Surrogate-model predictions

At the ML-HSE level, an O monovacancy adjacent to vanadium at an interstitial site in baddeleyite-type hafnia shows a pair binding energy for V_O⁺ + vanadium_i⁺ -> (V_O-vanadium_i)²⁺ (isolated defects minus complex) of 0.82 eV.

According to ML-predicted HSE, the Ge_Zr-Mo_Zr complex in baddeleyite (zirconium dioxide) has a pair binding energy for Ge_Zr⁰ + Mo_Zr⁺ -> (Ge_Zr-Mo_Zr)⁺ (isolated defects minus complex) of 0.22 eV.